A neutral C-site vacancy in CeEr2C3 [C2/c, No. 15] was studied in ML-r²SCAN (remark: 4f moments left out), where its change in total supercell magnetisation on introducing a vacancy equals 0.126 Bohr magnetons. RbBaUO4 [I4mm] was studied in ML-r2SCAN+U, where its hole DOS effective mass equals 34.3 m_e.